monolayer zirconium disulfide/hafnium (0001) interface by ML-r2SCAN+rVV10 => unrelaxed work of separation 3.24 J/m²
monolayer zirconium diselenide/CuZn (110) interface by ML-r2SCAN+rVV10 => unrelaxed work of separation 0.69 J/m²
monolayer tin monoxide/arsenic (0001) interface by ML-r2SCAN+rVV10 => unrelaxed work of separation 0.22 J/m²
monolayer PtSe2 on Td-WTe2 by ML-r2SCAN+rVV10 => unrelaxed work of separation 0.27 J/m²
monolayer lead iodide/1T-TaSe2 interface by ML-r2SCAN+rVV10 => unrelaxed work of separation 0.21 J/m²
monolayer h-BN on RuO2(110) by ML-r2SCAN+rVV10 => unrelaxed work of separation 0.42 J/m²
monolayer hafnium diselenide/chromium (110) interface by ML-r2SCAN+rVV10 => unrelaxed work of separation 1.88 J/m²
monolayer SnS on TiN(100) by ML-r2SCAN+rVV10 => unrelaxed work of separation 0.74 J/m²
monolayer molybdenum diselenide/1T-TaSe2 interface by ML-r2SCAN+rVV10 => unrelaxed work of separation 0.30 J/m²
monolayer α-In2Se3 (tetrahedral In down) on RhTe2 by ML-r2SCAN+rVV10 => unrelaxed work of separation 0.28 J/m²
monolayer α-In2Se3 (tetrahedral indium down)/titanium carbide (100) interface by ML-r2SCAN+rVV10 => unrelaxed work of separation 0.34 J/m²
monolayer PtS2 on Au(111) by ML-r2SCAN+rVV10 => unrelaxed work of separation 0.74 J/m²
monolayer MoSSe (S side down)/niobium diselenide interface by ML-r2SCAN+rVV10 => unrelaxed work of separation 0.31 J/m²
monolayer hafnium disulfide/rhodium ditelluride interface by ML-r2SCAN+rVV10 => unrelaxed work of separation 0.26 J/m²
monolayer SnS2 on ZrC(100) by ML-r2SCAN+rVV10 => unrelaxed work of separation 0.92 J/m²
monolayer bismuth oxychloride/zinc (0001) interface by ML-r2SCAN+rVV10 => unrelaxed work of separation 0.28 J/m²